- InxGa1−xP (x = 0.6875)/AlxGa1−xAs (x = 0.25) heterojunction, coherently strained to (001)-oriented GaAs: ML-HSE06+SOC (remark: this method failed a lab check) conduction band offset ΔE_c (positive if lower in In0.6875Ga0.3125P) 0.21 eV
- In0.25Ga0.75As/Si0.5625Ge0.4375 on GaAs(110): ML-HSE06+SOC (remark: this method failed a lab check) conduction band offset ΔE_c (positive if lower in In0.25Ga0.75As) 0.02 eV